Surrogate-model predictions

c-In2O3, Fe at an interstitial site and N occupying one O site on neighbouring sites by ML-estimated HSE06 => complex binding energy, N_O(0) + Fe_i(+1) → N_O–Fe_i(+1) 1.36 eV
wurtzite ZnO in P63mc, C_O-Cl_O complex by ML-predicted HSE06 => energy lowering upon pairing, C_O(-1) + Cl_O(+1) → C_O–Cl_O(0) 0.64 eV
polar orthorhombic HfO2 in Pca21, As on Hf's site next to Mg on Hf's site by estimated HSE06 => binding energy for E_F pinned at the conduction band's bottom -0.51 eV
hexagonal La2O3, extra, interstitial potassium atom beside sodium on the lanthanum site by ML-estimated HSE06 => binding energy (positive if they attract) (Fermi level at the conduction band's bottom) 0.52 eV
sphalerite ZnTe, H at an interstitial site and a single Mg atom replacing Zn on neighbouring sites by ML-predicted HSE06 => binding energy of the pair in charge state +1 0.17 eV
rock-salt MgO, nearest-neighbor pair of a missing Mg atom and a Ni atom occupying a Mg site by ML-predicted HSE06 => complex binding energy with E_F at mid-gap 0.26 eV
Hf0.5Zr0.5O2 in hafnia's polar orthorhombic form, with Hf and Zr in alternate (001) planes, complex of a Ga_Hf substitution and titanium replacing a zirconium atom by ML-estimated HSE06 => neutral binding energy 0.22 eV
rutile GeO2, nearest-neighbor pair of Ti substituting for Ge and Ca at a Ge site by ML-estimated HSE06 => binding energy (attraction positive) for Ca_Ge(0) + Ti_Ge(0) → Ca_Ge–Ti_Ge(0) 0.33 eV
bixbyite Y2O3, In on Y's site next to interstitial Ni by ML-estimated HSE06 => Fermi-level-dependent binding energy at mid-gap 0.33 eV
zinc-blende GaAs in F-43m, Mg_Ga-Cu_i pair by ML-estimated HSE06 => binding energy of the pair in charge state 0 0.5 eV
2H-WSe2 in P63/mmc, first-neighbour pair formed by Al on the W sublattice and Ge occupying one W site by surrogate HSE06 => pair binding energy at total charge -2 -0.06 eV
wurtzite GaN in P63mc, Al-on-Ga substitution and Ti at a site normally held by Ga side by side by ML-estimated HSE06 => binding energy of the +1 complex 0.01 eV
diamond cubic Si in Fd-3m, nearest-neighbor pair of S substituting for Si and F replacing a Si atom by ML-predicted HSE06 => binding energy of the complex formed via F_Si(0) + S_Si(+1) → F_Si–S_Si(+1) 2.96 eV
β-Ga2O3, Te_O substitutional defect and Hf on the Ga sublattice side by side by ML-HSE06 => fixed-charge binding energy (q = +3) -0.8 eV
tetragonal SrTiO3 in I4/mcm, Y-on-Ti substitution with Cu occupying one Ti site as its nearest neighbour by ML-HSE06 => binding energy (attraction positive) for Cu_Ti(-3) + Y_Ti(-1) → Cu_Ti–Y_Ti(-4) -0.2 eV
cuprite Cu2O, nearest-neighbour configuration of substitutional Sr on the Cu site and the S-on-O substitution by surrogate HSE06 => binding energy (positive if they attract) (S_O(0) + Sr_Cu(+1) → S_O–Sr_Cu(+1)) 0.01 eV